Crystal	Space group	Theory	Remark	Highest magnetic moment on any atom [Bohr magnetons]
Ba2Ru2ZnSb4	R-3m	ML-r2SCAN	-	0.34
rhombohedral Cs2Ni2Pt3S4Br5Cl5	R-3m, rhombohedral	ML-r²SCAN+rVV10	-	1.6
cubic Nb-Re compound Nb3Re	Fm-3m, cubic	ML-r2SCAN	-	0.27
Sr3NiScO6	C2/c	ML-r²SCAN+U	-	0.9
HoCo2Ge2	C2/m	ML-r2SCAN	4f moments left out	1.0
tetragonal ruthenium copper phosphide (RuCuP)	P4/nmm, tetragonal	ML-r2SCAN	-	0.22
cubic Hf-Os-Pd compound Hf4Os3Pd	Im-3m, cubic	ML-r2SCAN	-	0.19
tetragonal barium yttrium nickel oxide (BaYNiO4)	P4/nmm, tetragonal	ML-r²SCAN+U	-	1.1